Provenance: each value below was estimated by a machine-learned model emulating the named method, and none was calculated or measured. Some random noise has been added.

The ML-HSE06 value of the binding energy (energy released when two neutral defects form a neutral pair) for Au substituting for Si next to one Ge atom in place of a host Zr atom in ZrSiO4 (I41/amd) is 0.8 eV.
Here the pair dissociation energy (energy needed to split the neutral pair into isolated neutral defects) for a single Na atom replacing W directly beside substitutional C on the S site in WS2 (P63/mmc) is given by ML-HSE06 as about 1.20 eV.
The pair binding energy that ML-HSE06 assigns to the nearest-neighbour configuration of Ru substituting for Zn and one Zr atom in place of a host Zn atom in wurtzite ZnO (remark: all defects neutral) is 0.7 eV.
What does ML-HSE06 give for the pair binding energy (neutral charge states, negative if unbound) of a single Cu interstitial next to Ru occupying one Ca site in fluorite CaF2? 1.2 eV.
At the ML-HSE06 level, the defect binding energy (pair and separate parts all uncharged, positive means bound) for the centre in GaP resulting from the capture of one Hf atom in an interstitial position by the P monovacancy is 2.2 eV.
We consider one Al atom adsorbed on the sheet next to a single Na atom replacing W in monolayer WSe2, for which the ML-HSE06 pair binding energy (neutral charge states, negative if unbound) is 2.4 eV.
Applied to F substituting for O adjacent to Au occupying one Si site in SiO2, ML-HSE06 gives the neutral-pair binding energy as 6.7 eV.
Here the pairing energy (isolated neutral defects minus neutral pair, positive if bound) for interstitial C next to interstitial Hf in rock-salt MgO is given by ML-HSE06 as 7.4 eV.
Here the neutral complex binding energy for Co on the Hf sublattice and N on the O sublattice on neighbouring sites in monoclinic HfO2 is given by ML-HSE06 as 0.8 eV.
For reference, the ML-HSE06 defect binding energy (pair and separate parts all uncharged, positive means bound) for Ti occupying one Ga site directly beside La on the Ga sublattice in zinc-blende GaSb is 1.5 eV.
Within the ML-HSE06 approximation, the defect-pair binding energy (all species neutral, positive for attraction) for the In_Cu substitutional defect paired with one Ag atom in an interstitial position at nearest-neighbour distance in cuprite Cu2O takes the value 1.4 eV.
The predicted pairing energy (isolated neutral defects minus neutral pair, positive if bound) for Se at a site normally held by F next to substitutional Te on the F site in CaF2, using ML-HSE06, is 2.14 eV.
The table lists the ML-HSE06 association energy (energy released on pairing, with all species neutral) for the nearest-neighbour pair of a single Fe interstitial and substitutional Al on the W site in WS2 (P63/mmc) as 1.3 eV.
Our ML-HSE06 estimate of the binding energy (cost of moving the two defects far apart, all species neutral) for a defect pair in Si3N4 (P63/m) with the H_i defect next to Sb occupying one N site is -0.13 eV.
Method: ML-HSE06; property: complex binding energy (sum of the two neutral formation energies minus that of the neutral pair); structure: one Mo atom adsorbed on the sheet directly beside Ni on the Te sublattice in monolayer MoTe2; value: about 1.1 eV.
With ML-HSE06, the complex binding energy (sum of the two neutral formation energies minus that of the neutral pair) for one Pd atom in an interstitial position paired with the F-on-Se substitution at nearest-neighbour distance in zinc-blende ZnSe is about 1.24 eV.
